{"formula": "LaPd6S2", "sg": "I4mm, tetragonal", "xc": "ML-DFT-r2SCAN", "Ranganathan–Ostoja-Starzewski anisotropy index": 0.5}
{"formula": "Cs10Ti2CdBr8Cl12", "sg": "Cmmm, orthorhombic", "xc": "ML-r²SCAN+rVV10", "Ranganathan–Ostoja-Starzewski anisotropy index": 0.4}
{"formula": "CuP4PdO12", "sg": "Cm, monoclinic", "xc": "ML-r²SCAN+rVV10", "Ranganathan–Ostoja-Starzewski anisotropy index": 1.7}
{"formula": "AuHfCoIr", "sg": "F-43m, cubic", "xc": "ML-DFT-r2SCAN", "Ranganathan–Ostoja-Starzewski anisotropy index": 1.1}
{"formula": "YIn", "sg": "P4/mmm, tetragonal", "xc": "ML-DFT-r2SCAN", "Ranganathan–Ostoja-Starzewski anisotropy index": 3}
{"formula": "Sc2Cu3Al", "sg": "P6_3/mmc, hexagonal", "xc": "ML-DFT-r2SCAN", "Ranganathan–Ostoja-Starzewski anisotropy index": 0.11}
{"formula": "KLiGd7H7O9", "sg": "P2_1/c, monoclinic", "xc": "ML-DFT-r2SCAN", "Ranganathan–Ostoja-Starzewski anisotropy index": 0.4}
{"formula": "Y4RuRh2", "sg": "R-3m, rhombohedral", "xc": "ML-DFT-r2SCAN", "Ranganathan–Ostoja-Starzewski anisotropy index": 0.7}
{"formula": "NiPbVF6", "sg": "P-31c", "xc": "ML-r²SCAN+U", "Ranganathan–Ostoja-Starzewski anisotropy index": 1.3}
{"formula": "ScTi7", "sg": "Fm-3m, cubic", "xc": "ML-DFT-r2SCAN", "Ranganathan–Ostoja-Starzewski anisotropy index": 1.6}
{"formula": "BaNd2MgS5", "sg": "I4/mcm, tetragonal", "xc": "ML-DFT-r2SCAN", "Ranganathan–Ostoja-Starzewski anisotropy index": 0.12}
{"formula": "Th3Sn2S8", "sg": "C2/m", "xc": "ML-DFT-r2SCAN", "Ranganathan–Ostoja-Starzewski anisotropy index": 3}
{"formula": "Pa6Be4W10C15", "sg": "P6_3mc, hexagonal", "xc": "ML-DFT-r2SCAN", "Ranganathan–Ostoja-Starzewski anisotropy index": 0.05}
{"formula": "MnAl2Se2S2", "sg": "P-6, hexagonal", "xc": "ML-r²SCAN+rVV10", "Ranganathan–Ostoja-Starzewski anisotropy index": 1.2}
{"formula": "BaNbSb3O8", "sg": "Pbam", "xc": "ML-r²SCAN+U", "Ranganathan–Ostoja-Starzewski anisotropy index": 1.9}
{"formula": "AlAsSeS3", "sg": "P1, triclinic", "xc": "ML-DFT-r2SCAN", "Ranganathan–Ostoja-Starzewski anisotropy index": 2.4}